Estimates for ideal, clean interfaces

1. orthorhombic YSi(001)/cubic YPt3(111): surrogate r2SCAN+rVV10 work per unit area to separate the interface into two free surfaces 2.94 J m⁻²
2. cubic HfO2(110)/cubic CsPbF3(110): surrogate r2SCAN+rVV10 work per unit area to separate the interface into two free surfaces 1.07 J m⁻²
3. hexagonal MgB2(10-11)/hexagonal WC(10-10): surrogate r2SCAN+rVV10 work per unit area to separate the interface into two free surfaces 3.46 J m⁻²
4. hexagonal CuAlO2(10-10)/tetragonal ScVO4(101): surrogate r2SCAN+rVV10 work per unit area to separate the interface into two free surfaces 1.06 J m⁻²
5. tetragonal Ti4O5(100)/delafossite PtCoO2(11-20): surrogate r2SCAN+rVV10 work per unit area to separate the interface into two free surfaces 3.02 J m⁻²
6. tetragonal Ti2N(111)/orthorhombic GeS(100): surrogate r2SCAN+rVV10 (remark: this method failed a lab check: work of separation) work per unit area to separate the interface into two free surfaces 2.59 J m⁻²
7. hexagonal WC(11-20)/rhombohedral SrZrN2(10-14): surrogate r2SCAN+rVV10 (remark: this method failed a lab check: work of separation) work per unit area to separate the interface into two free surfaces 1.77 J m⁻²
8. tetragonal TaO2(110)/orthorhombic PdGe(101): surrogate r2SCAN+rVV10 work per unit area to separate the interface into two free surfaces 1.32 J m⁻²
9. α-Ga(100)/cubic Yb(111): surrogate r2SCAN+rVV10 work per unit area to separate the interface into two free surfaces 2.07 J m⁻²
10. Fm-3m Pd(110) on Pm-3n V3Sn(110): surrogate r2SCAN+rVV10 work per unit area to separate the interface into two free surfaces 5.88 J m⁻²
11. bcc Ra(110)/tetragonal NiSi3P4(102): surrogate r2SCAN+rVV10 (remark: this method failed a lab check: work of separation) work per unit area to separate the interface into two free surfaces 1.48 J m⁻²
12. tetragonal FePt(001)/tetragonal Zr3GeO8(001): surrogate r2SCAN+rVV10 (remark: this method failed a lab check: work of separation) work per unit area to separate the interface into two free surfaces 2.25 J m⁻²
13. Im-3m Li(110) on P63/mmc Ru2B3(10-10): surrogate r2SCAN+rVV10 work per unit area to separate the interface into two free surfaces 2.93 J m⁻²
14. hexagonal Tm(0001)/hexagonal TaSi2(0001): surrogate r2SCAN+rVV10 work per unit area to separate the interface into two free surfaces 3.55 J m⁻²
15. PdSi(111)/Co(0001) interface: surrogate r2SCAN+rVV10 (remark: this method has passed no lab check, and failed one on pairs that react) reversible work per unit area to separate the interface into two free surfaces 3.41 J m⁻²
16. rock-salt NiO(100)/orthorhombic RuP2(101): surrogate r2SCAN+rVV10 work per unit area to separate the interface into two free surfaces 1.3 J m⁻²